Approximate values from a learned model for possibly hypothetical materials (not calculations).

crystal  space group  method  result
Y3Ag3Al  No. 12  ML-DFT-r2SCAN  resistivity times mean free path along worst axis 34.1 ×10⁻¹⁶ Ω m²
C8F34Co4N4O18Se6  P-1  ML-r2SCAN+rVV10  hole density of states mass 13.2 m_e
Ag3MnTe8  No. 12  ML-r2SCAN+rVV10  absorption of a small sphere in water (700 to 1350 nm) 3.43 μm²/μm³
Ca2Mo3O8  No. 2  ML-r2SCAN+U  Curie Weiss temperature -29 K
Tb2MnO6  P42/mnm  ML-DFT-r2SCAN  cohesive energy with spin-orbit coupling 5.93 eV/atom
Sr6Zn8Ga6SiPd3  No. 115  ML-DFT-r2SCAN  plasmonic quality −ε1/ε2 at 633 nm 0.43
Y2Au3GaAl4  No. 217  ML-DFT-r2SCAN  reflectance (650 nm) 51.6 %